A fitted model's guesses (not simulated directly):

We ran ML-hybrid DFT (HSE06) on tetragonal Cu2HgSnTe4 (No. 121) and found that its predicted band gap is 0.33 eV. We ran an ML model of a dielectric-dependent hybrid with spin–orbit coupling on K0.5Na0.5SbO3/CaHf0.75Ti0.25O3 on PrScO3(001) (remark: this method failed a lab check) and found that its conduction band offset (CaHf0.75Ti0.25O3 relative to K0.5Na0.5SbO3) is 3.32 eV. When a PbHf0.75Ti0.25O3/KTaO3 heterostructure on a (001) KTa0.25Nb0.75O3 substrate is calculated with an ML model of a dielectric-dependent hybrid with spin–orbit coupling (remark: this method failed a lab check), the conduction band offset (KTaO3 relative to PbHf0.75Ti0.25O3) is -0.30 eV. When a Ba0.5Pb0.5HfO3/SrSnO3 heterostructure on a (001) Ba0.5Pb0.5Ti0.25Ge0.75O3 substrate is calculated with an ML model of a dielectric-dependent hybrid with spin–orbit coupling (remark: this method failed a lab check), the conduction band offset (SrSnO3 relative to Ba0.5Pb0.5HfO3) is -0.52 eV. When In on Mg's site in MgCuP (Pnma) is calculated with ML-hybrid DFT (HSE06) (remark: further charges may be stable), the ε(+/0) − E_v is 0.44 eV. We ran ML-r²SCAN+rVV10 on amorphous 58GeO2-42TiO2 (mol%) (remark: a learned potential made the glass) and found that its formation energy is -2.36 eV per atom. We ran ML-r²SCAN+rVV10 on monoclinic C2H12FN6O3P (No. 4) and found that its effective mass (holes) is 9.7 mₑ. We ran ML-DFT (r2SCAN) on monoclinic AsCsO5Pu (No. 15) and found that its effective mass (holes) is 5.3 mₑ. When tetragonal Ca4Ge3Hf (No. 140) is calculated with ML-DFT (PBEsol), the rigidity modulus is 30.3 GPa. We ran ML-DFT (r2SCAN) on rhombohedral GeNb2Ta2Ti7 (No. 148) and found that its room-temperature resistivity is 149 μΩ cm. We ran ML-r²SCAN, quasi-harmonic to first order on hexagonal C14GaLu2Zr15 (No. 173) and found that its mean linear thermal expansion coefficient at 300 K from r2SCAN is 6.0 ppm/°C. When Fm-3m Na2O(111) on F-43m GaN(110), fit 2 is calculated with ML-r²SCAN+rVV10 with HSE06 band edges, the valence band offset (Na2O relative to GaN) is 0.04 eV.